# Surrogate-model predictions for real and hypothetical materials (not first-principles results)

We ran ML-DFT (r2SCAN) on Sm3MnAlS7 in No. 173 (300 K) and found that its percentage of the inverse lifetime of heat-carrying phonons due to four-phonon collisions is 4.59.
We ran ML-r2SCAN+rVV10 on CdSnAs$_2$ (cadmium tin arsenide) in I-42d (T/K = 300) and found that its percentage of the inverse lifetime of heat-carrying phonons due to four-phonon collisions is 20.8.
We ran ML-DFT (r2SCAN) on ZnTa$_2$O$_6$ (zinc tantalate) in P4$_2$/mnm (T/K = 300) and found that its percentage of the inverse lifetime of heat-carrying phonons due to four-phonon collisions is 14.3.
We ran ML-DFT (r2SCAN) on Mg$_2$Nb$_2$O$_7$ in C2/m (T/K = 300) and found that its percentage of the inverse lifetime of heat-carrying phonons due to four-phonon collisions is 21.5.
When Tl$_2$TiF$_6$ in P-3m1 (T/K = 300) is calculated with ML-DFT (r2SCAN), the percentage of the inverse lifetime of heat-carrying phonons due to four-phonon collisions is 30.0.
We ran ML-r2SCAN+U on GdFeO3 in Pnma (at 300 K) and found that its percentage of the inverse lifetime of heat-carrying phonons due to four-phonon collisions is 7.2.
We ran ML-r2SCAN+rVV10 on Ag3RuCl6 in No. 14 (300 K) and found that its percentage of the inverse lifetime of heat-carrying phonons due to four-phonon collisions is 21.9.
When Sr$_2$CdP$_2$ in Cmc2$_1$ (T/K = 300) is calculated with ML-r2SCAN+rVV10, the percentage of the inverse lifetime of heat-carrying phonons due to four-phonon collisions is 5.63.
We ran ML-DFT (r2SCAN) on SrMg$_2$V$_2$O$_8$ in R-3 (T/K = 300) and found that its percentage of the inverse lifetime of heat-carrying phonons due to four-phonon collisions is 16.5.
We ran ML-DFT (r2SCAN) on KNaTcH$_9$ in Pnma (T/K = 300) and found that its percentage of the inverse lifetime of heat-carrying phonons due to four-phonon collisions is 13.7.
We ran ML-r2SCAN+U+rVV10 on Cs$_2$NaCuCl$_6$ in Fm-3m (T/K = 300) and found that its percentage of the inverse lifetime of heat-carrying phonons due to four-phonon collisions is 14.0.
When Sn$_3$Ge$_6$As$_4$P$_8$ in Cm (T/K = 300) is calculated with ML-DFT (r2SCAN), the percentage of the inverse lifetime of heat-carrying phonons due to four-phonon collisions is 7.9.
When Sr$_3$Fe$_2$Se$_3$S$_2$F$_2$ in P-1 (T/K = 300) is calculated with ML-r2SCAN+U+rVV10, the percentage of the inverse lifetime of heat-carrying phonons due to four-phonon collisions is 11.5.
We ran ML-r2SCAN+rVV10 on Ba$_3$TaAs$_3$O in Pnma (T/K = 300) and found that its percentage of the inverse lifetime of heat-carrying phonons due to four-phonon collisions is 6.6.
When double perovskite NiMnTl$_2$O$_6$ (T/K = 300) is calculated with ML-r2SCAN+U, the percentage of the inverse lifetime of heat-carrying phonons due to four-phonon collisions is 13.3.
We ran ML-DFT (r2SCAN) on Sr$_3$Ca$_3$V$_8$O$_{26}$ in P1 (T/K = 300) and found that its percentage of the inverse lifetime of heat-carrying phonons due to four-phonon collisions is 18.0.